# A fitted model's guesses for materials that may not exist (not simulated directly)

Se-Ge-Sb-S glass (23 at.% Ge, 18 at.% Sb and 15 at.% S, balance Se) was studied in ML-r²SCAN (remark: a learned potential made the glass), where its static dielectric constant equals 16.

O₆RaSr₂ (space group C2/m, no. 12) was studied in ML-r²SCAN, where its effective mass of electrons equals 0.8 m₀.

V (110) deposited on LaGaO₃ (010) was studied in ML-r2SCAN+rVV10 (remark: this method failed a lab check), where its ideal work of separation equals 3.7 J/m^2.

Within ML-r2SCAN+U on a learned potential's paths, interstitial Sc diffusion in Mn₂O₇Sc₂ (space group Fd3̄m, no. 227) (ion charge: 3, path: the easiest) is found to have a migration barrier Em of 1.7 eV.

Within ML-r²SCAN, C₂Co₂LaSc (space group P4̄m2, no. 115) is found to have an E_form of -0.3 eV atom⁻¹.

Within ML-HSE06, Al₂MgN₄SrZn (space group P2/m, no. 10) is found to have an ε_inf of 4.9.

Within ML-r²SCAN, CHo₂N₂O₄Si (space group P2₁/c, no. 14) (temperature: 300 K) is found to have an isotope-pure lattice thermal conductivity (LTC) of 2.9 W/mK.

The H interstitial in AgGaSeTe (space group I2₁2₁2₁, no. 24) was studied in an ML model of the study of a defect (r2SCAN+rVV10, against HSE06's band edges) (remark: further charges may be stable), where its ΔHf of the defect at EF = E_VBM + Eg/2 in its most favorable growth limit equals 1.6 eV.

Within ML-r2SCAN+rVV10 with HSE06 band edges, F-43m ZnSe(110) on R-3c LaAlO3(11-20) is found to have a valence band offset Ev(ZnSe) − Ev(LaAlO₃) of 2.6 eV.

Be2ZnSe3 (space group Cc) was studied in ML-r2SCAN+rVV10 (remark: without LO-TO splitting), where its highest-frequency Γ mode without LO–TO splitting equals 538 1/cm.

Within ML-r²SCAN, Co3In on amorphous SiO2 (remark: a learned potential made the glass; this method failed a lab check) is found to have an effective metal work function of 4.1 eV.

a CdTe (110)/RbTmO₂ (101̄4) stack, lattice match 2 was studied in ML-r2SCAN+rVV10 (remark: this method failed a lab check), where its ideal work of separation equals 0.4 J/m^2.

Within ML-r2SCAN+rVV10 with HSE06 band edges, SiTe₂ (101̄0) on top of CdO (100) (remark: this method failed a lab check) is found to have an Ec − EF at the interface of -0.2 eV.

Within ML-r²SCAN, amorphous As64Sc30Y6 oxynitride with 32% N (remark: a learned potential made the glass) is found to have a predicted bandgap with tail states of 2.7 eV.

Within ML-r2SCAN+rVV10, KLiHfS3 (space group P21/m) is found to have an E_form of -1.7 eV atom⁻¹.

Within ML-r2SCAN+rVV10 with HSE06 band edges, AgMg (110) deposited on K-terminated KMgF₃ (001) is found to have an Ec − EF at the interface of 3.5 eV.

amorphous Ta45Al35La20 oxide was studied in ML-r²SCAN (remark: a learned potential made the glass), where its static dielectric constant equals 16.

Ge₃Te₄ (space group P4₁, no. 76) was studied in ML-r2SCAN+rVV10 (remark: without LO-TO splitting), where its highest-frequency Γ mode without LO–TO splitting equals 205 1/cm.

LaZn₅ in contact with H-terminated diamond (111) was studied in ML-r2SCAN with HSE06 band edges (remark: this method failed a lab check), where its Ec − EF at the interface equals 4.2 eV.

amorphous Cu49Si17Ti28P6 was studied in ML-r²SCAN (remark: a learned potential made the glass), where its energy of formation from the elements equals -0.3 eV atom⁻¹.

a Ge₂KO₁₆Pu₃Rb₄(001) slab (space group P1, no. 1) was studied in ML-PBEsol, where its ionisation energy equals 4.4 eV.

Within ML-r²SCAN, an amorphous SiO₂–HfO₂ dielectric stack incorporating a layer of Al–Tm–O with cation fractions of 50% Al and 50% Tm (remark: a learned potential made the glass; this method failed a lab check; the HfO2 is largely crystalline) is found to have a ΔVth of -0.09 V.

amorphous Si73Al27 oxide was studied in ML-r²SCAN (remark: a learned potential made the glass), where its predicted bandgap with tail states equals 4.9 eV.

Within ML-r2SCAN+rVV10 with HSE06 band edges, a Ca-site vacancy in CaCd₄Se₅ (space group I4̄m2, no. 119) (Δμ at the growth limit of lowest defect ΔHf) (remark: further charges may be stable) is found to have a formation energy with the Fermi level at midgap of 1.7 eV.

the Ru host with Br solute at T = 450 K was studied in ML-r²SCAN, where its grain-boundary segregation free energy ΔG_seg equals -1.6 eV.

Nb(110) on Ta2O5(111) (B-type pentoxide structure) was studied in ML-r2SCAN+rVV10 with HSE06 band edges, where its Ec − EF at the interface equals 0.7 eV.

HgTe₄Zn₃ (space group P4̄3m, no. 215) was studied in ML-r²SCAN (remark: without LO-TO splitting), where its highest-frequency Γ mode without LO–TO splitting equals 176 1/cm.

Within ML-r²SCAN, the Ni host with N solute at T = 500 K is found to have a grain-boundary segregation free energy ΔG_seg of -0.9 eV.

Within ML-r²SCAN, the Ir_Ga–Ga_Ir double antisite in Ga₄Ir₃NiTm (space group Fm3̄m, no. 225) (charge: 0) is found to have an antisite pair formation energy (nearby sites) of 1.6 eV.

Within ML-r2SCAN+rVV10 with HSE06 band edges, F-43m BAs(110) on F-43m InAs(110) is found to have a valence band offset Ev(BAs) − Ev(InAs) of 0.3 eV.

Within ML-HSE06, S-Si-Ge-Sb glass (21 at.% Si, 10 at.% Ge and 7 at.% Sb, balance S) (remark: a learned potential made the glass) is found to have a predicted band gap Eg excluding band-tail states of 3.0 eV.

AlLa₅Te₄ (space group I4/m, no. 87) was studied in ML-r²SCAN, where its ρ(300 K) equals 37 micro-ohm cm.